Surrogate-model predictions

1. 4H-SiC, Al on C's site next to interstitial Na: estimated HSE06 pair binding energy for a Fermi level at the valence band's top -0.2 eV